Learned estimates of DFT results for possibly hypothetical materials.

| compound | symmetry | system | functional | remark | result |
|---|---|---|---|---|---|
| crystalline MgMo/HfO2 | - | - | ML-DFT-r2SCAN | a learned potential made the glass | unrelaxed work of separation 2.47 J/m^2 |
| Mn3Al2O8 | C2/m | - | ML-r2SCAN+U and HSE06 | - | electronic dielectric constant 4.41 |
| Os(0001) deposited on AcOBr(001), lattice match 2 | - | - | ML-r2SCAN+rVV10 with HSE06 band edges | this method failed a lab check | electron Schottky barrier 1.88 eV |
| MgCd2P2 | P-3m1, No. 164 | (0001) surface plane, from the bulk band edges | ML-DFT-HSE06 | - | ionization potential 4.17 eV |
| Y3Ni4Bi9O4 | I4/mmm | - | ML-DFT-r2SCAN | - | electrical resistivity at 300 K 51 μΩ cm |
| Ta10Ti2Cr3O30 | C2/m, No. 12 | - | ML-r2SCAN+U | - | CBM effective mass 2.8 m0 |
| GeNi5 | C2/m | - | ML-DFT-r2SCAN | - | enthalpy of formation -0.09 eV/atom |
| NaNdIrMoO6 | Ccce, No. 68 | - | ML-r2SCAN+U | - | enthalpy of formation -2.17 eV/atom |